Machine-learning estimates, not calculations

Crystal & Functional & Remark & Result \\
\hline
film of Pt$_{2}$B (10-10) [P6$_{3}$/mmc] on tantalum dioxide (110) [P4$_{2}$/mnm] & estimated r2SCAN+rVV10 & - & interface separation energy 2.07 J/m2 \\
sodium tantalate (001)–palladium (001) interface & estimated r2SCAN+rVV10 & this method failed a lab check: a work of adhesion's change between two substrates & work of interfacial separation per unit area 1.1 J/m2 \\
film of rhodium silicide (110) [P2$_{1}$3] on iridium oxide (100) [P4$_{2}$/mnm] & estimated r2SCAN+rVV10 & - & interface separation energy 3.13 J/m2 \\
F-43m ZnSe(111)A on Fm-3m ThO2(111) & estimated r2SCAN+rVV10 & - & interface separation energy 0.67 J/m2 \\
film of zirconium tritelluride (001) [P2$_{1}$/m] on NbIr (100) [P4/mmm] & estimated r2SCAN+rVV10 & - & interface separation energy 2.21 J/m2 \\
film of lead chloride (100) [Pnma] on SrMg$_{2}$Sb$_{2}$ (10-11) [P-3m1] & estimated r2SCAN+rVV10 & - & interface separation energy 0.51 J/m2 \\
film of tantalum nitride (10-10) [P-62m] on titanium monoxide (001) [C2/m] & estimated r2SCAN+rVV10 & - & interface separation energy 3.55 J/m2 \\
film of Ti$_{3}$AlN (110) [Pm-3m] on Li$_{2}$AgSb (110) [F-43m] & estimated r2SCAN+rVV10 & this method failed a lab check: work of separation & interface separation energy 2.2 J/m2 \\
film of indium (110) [I4/mmm] on YCuS$_{2}$ (100) [Pnma] & estimated r2SCAN+rVV10 & this method failed a lab check: work of separation & interface separation energy 0.57 J/m2 \\
Sb(0001) on Y2Si2O7(111) (thortveitite structure) & estimated r2SCAN+rVV10 & this method failed a lab check: a work of adhesion's change between two substrates & work of interfacial separation per unit area 0.35 J/m2 \\
film of calcium stannate (001) [Pnma] on Si$_{3}$Ge (112) [P-4m2] [diamond structure (110)] & estimated r2SCAN+rVV10 & - & interface separation energy 2.55 J/m2 \\
I4/mmm TiAl3(001) on P-3m1 Sm2O2S(01-11) & estimated r2SCAN+rVV10 & this method failed a lab check: work of separation & interface separation energy 1.62 J/m2 \\
film of iridium oxide (110) [P4$_{2}$/mnm] on titanium nitride (100) [Fm-3m] & estimated r2SCAN+rVV10 & - & interface separation energy 2.72 J/m2 \\
film of strontium metatantalate (100) [Pnma] on InGaP$_{2}$ (100) [P-4m2] [zincblende (110)] & estimated r2SCAN+rVV10 & - & interface separation energy 0.98 J/m2 \\
film of Rb$_{2}$P$_{3}$ (111) [Fmmm] on cadmium sulfide (10-10) [P6$_{3}$mc] & estimated r2SCAN+rVV10 & - & interface separation energy 0.58 J/m2 \\
film of chromium dioxide (100) [P4$_{2}$/mnm] on strontium orthovanadate (01-12) [R-3m] & estimated r2SCAN+rVV10 & this method failed a lab check: work of separation & interface separation energy 0.99 J/m2 \\
Ce(111) on VSi2(0001) (C40 structure) & estimated r2SCAN+rVV10 & this method has passed no lab check, and failed one on pairs that react & work of interfacial separation per unit area 3 J/m2 \\
film of SrSn (111) [Cmcm] on lanthanum fluorosulfide (001) [P4/nmm] & estimated r2SCAN+rVV10 & this method failed a lab check: work of separation & interface separation energy 0.72 J/m2 \\
film of molybdenum (110) [Im-3m] on hafnium disilicide (001) [Cmcm] & estimated r2SCAN+rVV10 & - & interface separation energy 4.07 J/m2 \\
film of strontium titanate (110) [Pm-3m] on barium zinc fluoride (110) [Cmc2$_{1}$] & estimated r2SCAN+rVV10 & - & interface separation energy 1.21 J/m2 \\
film of SrBi$_{2}$O$_{4}$ (100) [C2/m] on scandium tantalate (110) [P2/c] & estimated r2SCAN+rVV10 & - & interface separation energy 0.48 J/m2 \\
film of zirconium digermanide (001) [Cmcm] on cobalt disilicide (111) [Fm-3m] & estimated r2SCAN+rVV10 & - & interface separation energy 2.27 J/m2 \\
film of bismuth vanadate (010) [C2/c] on cesium hexachloroplatinate (100) [Fm-3m] & estimated r2SCAN+rVV10 & - & interface separation energy 0.22 J/m2 \\
Pm-3m NiAl(110) on Fm-3m InTe(100) & estimated r2SCAN+rVV10 & - & interface separation energy 1.08 J/m2 \\